Mg$_{25}$Al$_{2}$Bi$_{30}$Rh$_{3}$ (#71) by ML-r2SCAN -> ε$_{2}$^inter(1.25 eV) 26.1
Sr$_{2}$Ag$_{3}$AuCa$_{4}$ (#115) by ML-r2SCAN -> ε$_{2}$^inter(1.25 eV) 19.0
Ge2Ag3As4 (P-4m2) by ML-r2SCAN -> ε$_{2}$^inter(1.25 eV) 10.9
YSn$_{2}$ (#65) by ML-r2SCAN -> ε$_{2}$^inter(1.25 eV) 30.7
Zn$_{6}$SnGe$_{2}$Ir$_{2}$Pd$_{8}$ (#160) by ML-r2SCAN -> ε$_{2}$^inter(1.25 eV) 21.1
Y3In2RuIr2Zn (Cm) by ML-r2SCAN -> ε$_{2}$^inter(1.25 eV) 30.9
NiUS$_{3}$ (#62) by ML-r2SCAN -> ε$_{2}$^inter(1.25 eV) 11.0
Mg$_{2}$Ir$_{3}$Zn (#166) by ML-r2SCAN -> ε$_{2}$^inter(1.25 eV) 37.7
CaLa$_{3}$Co$_{8}$As$_{6}$Se$_{4}$ (#139) by ML-r2SCAN -> ε$_{2}$^inter(1.25 eV) 15.9
SrTi$_{8}$SbP$_{3}$ (#187) by ML-r2SCAN -> ε$_{2}$^inter(1.25 eV) 30.5
Ga$_{2}$Au$_{2}$Mg$_{3}$ (#12) by ML-r2SCAN -> ε$_{2}$^inter(1.25 eV) 32.2
LaNi$_{4}$Ga$_{6}$ (#187) by ML-r2SCAN -> ε$_{2}$^inter(1.25 eV) 31.6
Nb14AlW (P4/mmm) by ML-r2SCAN -> ε$_{2}$^inter(1.25 eV) 36.9
Pb6Rh2Ge (P-1) by ML-r2SCAN -> ε$_{2}$^inter(1.25 eV) 37.3
Ca2Mg2Pt (Cmmm) by ML-r2SCAN -> ε$_{2}$^inter(1.25 eV) 19.2
Ba$_{5}$Ir$_{3}$Ge$_{2}$Sn (#187) by ML-r2SCAN -> ε$_{2}$^inter(1.25 eV) 18.2